Surrogate-model predictions

crystal & space group & system & theory & remark & result \\
\hline
4H-SiC & - & Bi_C substitution paired with rhenium on the silicon site & ML-predicted HSE06 & - & energy gain upon Bi_C(+1) + Re_Si(+2) → Bi_C–Re_Si(+3) -0.24 eV \\
bixbyite In2O3 & - & Be on In's site next to Ga on In's site & ML-predicted HSE06 & - & binding energy (positive if they attract) (between neutral defects) 0.12 eV \\
β-Si3N4 & - & Te atom occupying a N site paired with a vacant N site & ML-predicted HSE06 & - & fixed-charge binding energy (q = 0) 2.25 eV \\
MgO & Fm-3m & F occupying one O site in the first coordination shell of one P atom in place of a host Mg atom & ML-estimated HSE06 & shallow levels aren't counted & energy of the 0/-1 transition above the valence band top 5.9 eV \\
hexagonal La2O3 & - & C on La's site next to interstitial Cl & ML-HSE06 & - & fixed-charge binding energy (q = -2) 1.63 eV \\
α-quartz SiO2 & - & first-neighbour pair formed by one Sc atom in place of a host Si atom and a single B atom replacing Si & ML-estimated HSE06 & shallow levels aren't counted & transition level for -1/-2 relative to the VBM 3.65 eV \\
zinc-blende CdTe & - & Sb at a site normally held by Cd paired with F occupying one Te site at nearest-neighbour distance & ML-estimated HSE06 & - & binding energy (positive if they attract) (between neutral defects) 1.07 eV \\
zinc-blende InP & F-43m & substitutional Ti on the In site directly beside P on the In sublattice & ML-estimated HSE06 & - & binding energy, neutral complex from neutral partners 0.31 eV \\
rutile TiO2 & - & Te occupying one O site with an interstitial Ni atom as its nearest neighbour & surrogate HSE06 & shallow levels aren't counted & transition level above valence band (+4/+2) 1.34 eV \\
NiSi & - & O(Si) diffusing via V(Si), orthorhombic & ML-estimated r2SCAN & - & migration enthalpy 1.46 eV \\
cubic Y2O3 & - & As substituting for O next to a Be_i interstitial & surrogate HSE06 & - & binding energy (positive if they attract) (As_O(-1) + Be_i(0) → As_O–Be_i(-1)) 0.58 eV \\
tetragonal SrTiO3 & - & As_int, q = +1 & ML-HSE06 & - & migration barrier 1.02 eV \\
C & Fd-3m & Sn-on-C substitution and Ni at an interstitial site on neighbouring sites & ML-estimated HSE06 & shallow levels aren't counted & transition level for +1/0 relative to the VBM 2.1 eV \\
SnO2 & - & S in interstitial configuration carrying total charge -2, rutile & ML-r2SCAN & - & migration barrier 0.41 eV \\
wurtzite AlN & - & In on Al's site next to Mn on Al's site & ML-HSE06 & - & defect-pair binding energy for In_Al(0) + Mn_Al(+2) → In_Al–Mn_Al(+2) 0.02 eV \\
bcc W & - & Br_W–V_W complex & estimated r2SCAN & - & diffusion barrier 2.01 eV \\
zinc-blende SiGe & F-43m & Be_i-O_i pair, an ordered alloy & estimated HSE06 & shallow levels aren't counted & (+2/0) level measured from the valence band maximum 0.35 eV \\
ZnO & P63mc & H_int with charge -1, wurtzite & surrogate HSE06 & - & migration barrier 1.12 eV \\
GeO2 & P3121 & interstitial Sb atom carrying total charge +1, α-quartz & ML-HSE06 & - & long-range migration barrier 0.8 eV \\
hafnon, HfSiO4 & - & Mn_Si-F_i pair & ML-HSE06 & - & fixed-charge binding energy for Mn_Si(+1) + F_i(-1) → Mn_Si–F_i(0) 1.47 eV \\
wurtzite BeO & P63mc & Ti_Be-Cr_i pair & estimated HSE06 & - & fixed-charge binding energy for Ti_Be(0) + Cr_i(0) → Ti_Be–Cr_i(0) 1.65 eV \\
monoclinic HfO2 & - & S_O-Y_Hf pair & estimated HSE06 & - & neutral-state association energy 1.61 eV \\
ZnTe & - & N in interstitial configuration, q = +1, zinc-blende & ML-estimated r2SCAN & - & rate-limiting migration barrier 0.81 eV \\
sapphire (Al2O3) & - & carbon substituting for oxygen next to tin replacing an aluminum atom & ML-predicted HSE06 & shallow levels aren't counted & transition level for +3/+1 relative to the VBM 2.46 eV \\